Machine-learning estimates, not calculations

HfO2 [Pca21], Si atom occupying an O site paired with a W atom occupying a Hf site by ML-HSE06 (remark: shallow levels aren't counted) => ε(+6/+4) above the valence band maximum 2.32 eV
HfZrO4 [Pc], Sr on Zr's site next to interstitial H, an ordered alloy by surrogate HSE06 (remark: shallow levels aren't counted) => ε(+2/+1) above the valence band maximum 0.54 eV
4H-SiC, C_Si-Lu_C pair by surrogate HSE06 (remark: shallow levels aren't counted) => transition level for +3/+2 relative to the VBM 0.27 eV
diamond, P in place of one C atom paired with a Cr atom at an interstitial site by ML-estimated HSE06 (remark: shallow levels aren't counted) => thermodynamic charge transition level (+2/+1) from the valence band 2.23 eV
Si-I, interstitial H in the first coordination shell of Se occupying one Si site by surrogate HSE06 (remark: shallow levels aren't counted) => thermodynamic charge transition level (+1/0) from the valence band 1.04 eV
bixbyite Y2O3, complex of substitutional Lu on the Y site and the In_Y substitutional defect at nearest-neighbour separation by ML-HSE06 (remark: shallow levels aren't counted) => +1/0 ionization level above the VBM 0.41 eV
α-Al2O3 [R-3c], complex of a Ti atom occupying an Al site and interstitial K by surrogate HSE06 (remark: shallow levels aren't counted) => +1/0 ionization level above the VBM 5.49 eV
zinc-blende GaAs, interstitial C next to interstitial Ni by ML-predicted HSE06 (remark: shallow levels aren't counted) => +2/+1 level, VBM-referenced 0.08 eV
zinc-blende SiGe [F-43m], complex of an extra, interstitial Co atom and an extra, interstitial H atom, an ordered alloy by surrogate HSE06 (remark: shallow levels aren't counted) => +2/0 level relative to the VBM 0.03 eV
rock-salt MgO, As on O's site next to interstitial H by estimated HSE06 (remark: shallow levels aren't counted) => 0/-2 level, VBM-referenced 5.81 eV
zinc-blende InP, Ga_P-V_P complex by ML-predicted HSE06 (remark: shallow levels aren't counted) => transition level above valence band (+1/0) 0.74 eV
sinoite (Si2N2O), substitutional O on the N site and the Ga_N substitutional defect side by side by surrogate HSE06 (remark: shallow levels aren't counted) => transition level above valence band (+1/0) 3.15 eV
InGaZnO4 [P2/m], Ti_Zn-In_i complex, an ordered alloy by estimated HSE06 (remark: shallow levels aren't counted) => (+3/+2) level measured from the valence band maximum 2.62 eV
α-quartz SiO2, hafnium at a silicon site beside arsenic at a silicon site by ML-HSE06 (remark: shallow levels aren't counted) => +1/-1 ionization level above the VBM 4.12 eV
monoclinic ZrO2 [P21/c], substitutional Al on the Zr site paired with Zn on the Zr sublattice at nearest-neighbour distance by ML-HSE06 (remark: shallow levels aren't counted) => ε(+2/+1) referenced to the valence band edge 0.29 eV